Surrogate-model predictions

polar orthorhombic HfO2 (space group Pca21), nearest-neighbor pair of tin in place of one hafnium atom and sodium on the hafnium site
functional: ML-HSE06
energy released by the reaction Na_Hf(0) + Sn_Hf(0) → Na_Hf–Sn_Hf(0): 0.37 eV